W (110) [Im-3m] on hexagonal ZrB2 (10-11) | ML-r2SCAN+rVV10 (remark: this method failed a lab check) | work of separation per unit area 4.7 J m⁻²
cubic TiW (110) [bcc (110)] on top of cubic SrO (100) | ML-r2SCAN+rVV10 with HSE06 band edges (remark: this method failed a lab check) | electron injection barrier 0.5 eV
YPt2In5 (Immm) | ML-DFT-r2SCAN | intraband plasma frequency 4.6 eV
glassy 23.5B2O3–44.4TiO2–32.1SiO2 (mol%) | ML-r2SCAN with HSE06's shift (remark: a learned potential made the glass; this method failed a lab check) | predicted optical band gap (Tauc) 4.6 eV
MnBi2O4 (111) surface (P21/c, No. 14) | ML-r2SCAN+U | surface energy γ 0.4 J m⁻²
Al2MgTe2Se2 (C2, No. 5) | ML-r2SCAN+rVV10 | CBM effective mass 0.3 m0
W5Zn4Ta2 (R-3m, No. 166) | ML-DFT-r2SCAN | intraband plasma frequency 3.2 eV
BiAgSe2 (R-3m, No. 166), H_{i} center | ML-DFT-HSE06 (remark: further charges may be stable) | E(+1/0) - E_VBM 0.7 eV
LaPd3 on InGaP2(110) | ML-DFT-r2SCAN | energy per unit interface area -0.1 J m⁻²
LaPO4 (010) (monazite type) with an Au (001) overlayer | ML-r2SCAN+rVV10 with HSE06 band edges | electron injection barrier 4.3 eV
ErH2 on Ga2AsSb(110) | ML-r2SCAN with HSE06 band edges (remark: this method failed a lab check; 4f levels left out) | electron injection barrier 0.0 eV
ordered YAu2In0.5Al1.5 (100) surface (P-4m2, No. 115) | ML-DFT-r2SCAN | surface energy γ 1.2 J m⁻²
TaC (001) (rock salt type) with a Cu (001) overlayer | ML-r2SCAN+rVV10 (remark: this method failed a lab check) | interface separation energy 2.5 J m⁻²
Nb6RbTe8 (10-10) surface (P-3, No. 147) | an ML model of the study of adsorption in HSE06 (starting from r2SCAN+rVV10's structures) | E_ads of CO (HSE06) -2.5 eV
Ag4Ga3Ge3O13H (Cc, No. 9) | ML-DFT-HSE06 | predicted electronic band gap 2.5 eV
Na6La4Cu4Si2O17 (P21/c), Au on Na's site, in the growth that favours it most | ML-r2SCAN with HSE06 band edges (remark: further charges may be stable) | defect formation energy with E_F halfway between the VBM and CBM 1.3 eV
Al4NiSr (Pmma, No. 51) | ML-DFT-r2SCAN | intraband plasma frequency 3.3 eV
MnGe23O48 (C2, No. 5) | ML-DFT-r2SCAN | CBM effective mass 21 m0
Mo2Bi4Ni3O15 (Pbam, No. 55) | ML-DFT-HSE06 | predicted electronic band gap 2.9 eV
Mn2Ti3Mg7N10 (P-1, No. 2), Sb_{Ti} center | ML-DFT-HSE06 (remark: further charges may be stable) | E(+1/0) - E_VBM 1.2 eV
P4/nmm TmOI(001) on I-42d ZnGeAs2(100) | ML-r2SCAN+rVV10 (remark: this method failed a lab check) | work of separation per unit area 0.2 J m⁻²
ZnP2 (P43212), S on P's site | ML-r2SCAN with HSE06 band edges (remark: further charges may be stable) | E(+1/0) - E_VBM 1.5 eV
Co (0001)/1L-PbI2 junction | ML-r2SCAN+rVV10 with HSE06 band edges (remark: this method failed a lab check) | electron injection barrier 0.0 eV
MgBaO2 (Cmcm, No. 63), K_{Ba} center | ML-r2SCAN with HSE06 band edges (remark: further charges may be stable) | E(0/-1) - E_VBM 0.9 eV